Neural-network predictions for real and hypothetical materials (not simulated directly).

amorphous Nb₂O₅-TiO₂-TeO₂-Ta₂O₅ (molar ratio 31:31.7:30.3:6.9) / ML-r2SCAN+rVV10 (remark: a learned potential made the glass) / mass density ρm 4.89 g/cc
BaZrₓTi₁₋ₓO₃ (x = 0.75)/PbZrₓSn₁₋ₓO₃ (x = 0.5) interface, coherently strained to (001)-oriented SrTiO₃ / an ML model of a dielectric-dependent hybrid with spin–orbit coupling (remark: this method failed a lab check) / band offset VBM(BaZr₀.₇₅Ti₀.₂₅O₃) − VBM(PbZr₀.₅Sn₀.₅O₃) -0.88 eV
nickel monosilicide (NiSi) in P2₁3, Si/Ni site exchange, charge: 0 / ML-DFT (r2SCAN) / swap energy ΔE_swap for two nearby atoms 1.81 eV
monolayer PtSe₂ in contact with CuZn(110) / ML-r2SCAN+rVV10 with HSE06 band edges (remark: this method failed a lab check) / Schottky barrier Φn 0.89 eV
Co(CO3)F in C2/c / ML-r2SCAN+U+rVV10 / formation enthalpy -1.44 eV/atom
C₁₀H₁₂CdN₄O₄ in P1̄ / ML-r2SCAN+rVV10 / conduction-band effective mass 7.6 mₑ
Sr₃CoTa₂O₉ in P3̄m1 / ML-r2SCAN+U (remark: without LO-TO splitting) / highest optical phonon frequency at Γ 879 cm-1
amorphous Ti₇₄Ge₂₃Se₃ / ML-r2SCAN+rVV10 (remark: a learned potential made the glass) / formation energy per atom (E_form) -0.38 eV/atom
Ir₈Zn₉ in Fd3̄m / ML-DFT (r2SCAN) / bulk elastic modulus 220 GPa
Ba₂H₂Se in C2/c / ML-r2SCAN+rVV10 / conduction-band effective mass 0.67 mₑ
Fm-3m Na2Te(110) on P-3m1 TiS2(0001) / ML-r2SCAN+rVV10 (remark: this method failed a lab check) / work of separation (WoS) 0.37 J/m2
amorphous Mg40Al36Te13Ta11 oxide / ML-r2SCAN+rVV10 (remark: a learned potential made the glass) / formation energy per atom (E_form) -2.82 eV/atom